Compound & Space group & Method & ε″ (interband, 2 eV) \\
\hline
GaAu$_{5}$Sn$_{2}$ & I4mm, No. 107 & ML-DFT (r2SCAN) & 18.7 \\
La4Al4FeNiO4 & Cmce & ML-DFT (r2SCAN) & 12.7 \\